Output of a DFT surrogate for materials that may not exist (not calculations)

| compound | space group | theory | remark | estimated hydrostatic deformation potential of the gap (dE_g/dlnV) [eV] |
|---|---|---|---|---|
| orthorhombic Mg₂O₃ | No. 62 | ML-DFT (r2SCAN) | - | -2.78 |
| K2CrCl4 | C2/c | ML-r2SCAN+U | - | 1.97 |
| triclinic Si₂₄H₂₂K₂O₁₂P₄ | No. 2 | ML-r2SCAN+rVV10 | - | 1.95 |
| SmH3 | P-3c1 | ML-DFT (r2SCAN) | 4f levels left out | 2.14 |
| hexagonal CsHoGe₄S₈ | No. 187 | ML-r2SCAN+rVV10 | 4f levels left out | 0.92 |
| monoclinic Ba₃TeS₂ | No. 15 | ML-r2SCAN+rVV10 | - | 1.94 |
| monoclinic Y₂ZrSnO₆ | No. 5 | ML-DFT (r2SCAN) | - | 3.90 |
| tetragonal CuRuF₆ | No. 139 | ML-DFT (r2SCAN) | - | 0.59 |
| Mn2SiO4 | Pbam | ML-r2SCAN+U | - | -1.88 |
| rhombohedral Be(NO₃)₂ | No. 148 | ML-DFT (r2SCAN) | - | 0.06 |
| Bi12MnO20 | I23 | ML-DFT (r2SCAN) | - | 1.43 |
| SrBiAuIBrF6 | P1 | ML-r2SCAN+rVV10 | - | 0.63 |
| triclinic NaSr₆O₆F | No. 1 | ML-DFT (r2SCAN) | - | -6.07 |
| tetragonal SrHgCu₂O₄ | No. 139 | ML-DFT (r2SCAN) | - | -0.15 |
| C6H6Cl4O2 | P-1 | ML-r2SCAN+rVV10 | - | 0.84 |
| tetragonal ordered Cs₀.₅Li₀.₅I | No. 129 | ML-r2SCAN+rVV10 | - | -2.13 |
| Ba8PtSi2O14 | C2/m | ML-DFT (r2SCAN) | - | -1.39 |
| Si8H20Cu3N2O14As4 | P-1 | ML-r2SCAN+rVV10 | - | 0.25 |
| monoclinic C₁₀H₁₈BaN₂O₁₈ | No. 12 | ML-r2SCAN+rVV10 | - | 0.89 |
| tetragonal Nb₄Rh₅Sb₅ | No. 82 | ML-DFT (r2SCAN) | - | -0.25 |
| Y2Al2O7 | Fd-3m | ML-r2SCAN+U | - | -0.41 |
| monoclinic Fr₃GaGe₂O₇ | No. 15 | ML-DFT (r2SCAN) | - | -3.26 |
| Ca2ZnCuS4O12 | Amm2 | ML-r2SCAN+rVV10 | - | -0.43 |
| trigonal RhOF | No. 156 | ML-r2SCAN+rVV10 | - | 0.60 |